Q: What does ML-DFT-HSE06 give for triclinic LiCdBO3 (P-1)?
A: The electronic permittivity is 3.0.

Q: What does ML-DFT-r2SCAN give for triclinic Ba4InGe (P-1)?
A: The formation energy is -0.5 eV per atom.

Task: estimate the ML-DFT-r2SCAN result for trigonal Ti8SN7 (P3m1).
Answer: shear modulus 178 GPa

Q: What does ML-DFT-PBEsol give for monoclinic La8P2S3N2 (C2/m)?
A: The shear modulus is 45 GPa.

Task: estimate the ML-r2SCAN+D4 result for hexagonal SrZr3Ta6Nb2W24 (P63/mmc).
Answer: shear modulus 99 GPa

Task: estimate the ML-DFT-r2SCAN result for cubic VNiRhBi (F-43m).
Answer: plasma frequency 3.1 eV

Task: estimate the ML-r2SCAN+rVV10 result for the Y(0001)–AlF3(11−20) interface (remark: this method failed a lab check).
Answer: work of separation 1.4 J/m²

Task: estimate the ML-DFT-r2SCAN result for the cubic Sr2AgZn(110) surface (Fm-3m).
Answer: work function 2.7 eV